ML estimates for materials that may not exist (not simulated directly).

Re(0001) [P6_3/mmc]/Sr4P2O(001) [I4/mmm] stack | ML-r2SCAN+rVV10 with HSE06 band edges (remark: this method failed a lab check) | n-type barrier height 0.02 eV
Ni3Sn4 on CdSe(10-10) | ML-r2SCAN | interface energy 0.75 J m⁻²
Sb19Ge16 [P1, No. 1] | ML-r2SCAN | estimated Eg 0.00 eV
BiIrO3 [Pn-3, No. 201], (111) surface plane | ML-r2SCAN+rVV10 | work function Φ 4.67 eV
V2Fe3Co4Pd9 [P4/mmm, No. 123], (111) surface plane | ML-r2SCAN | work function Φ 4.51 eV
MnHg3 [Pm-3m] | ML-r2SCAN | E_f 0.07 eV per atom
HfSe3(10-1) [P2_1/m]/AgBr(100) [Fm-3m] interface | ML-r2SCAN+rVV10 with HSE06 band edges | ΔEv (HfSe3 relative to AgBr) 0.64 eV
BeF2 [Pbcn, No. 60], (100) surface plane, from the bulk band edges | ML-r2SCAN | IP 10.57 eV
a-Si–Y–Mg–B–O–N (17.1 at.% Si, 13.4 at.% Y, 9.2 at.% Mg, 2.1 at.% B, 41.3 at.% O and 16.9 at.% N) | ML-r2SCAN (remark: a learned potential made the glass) | ε(0) 11.8
VSiO(AlO4)2 [P4/ncc, No. 130] | ML-r2SCAN+U | bulk elastic modulus 55 GPa
MgHfPdAg [F-43m, No. 216] | ML-r2SCAN | shear modulus 36.0 GPa
CsAgO [I4/mmm], N on O's site | ML-HSE06 (remark: further charges may be stable) | transition level ε(0/-) measured from the VBM 2.31 eV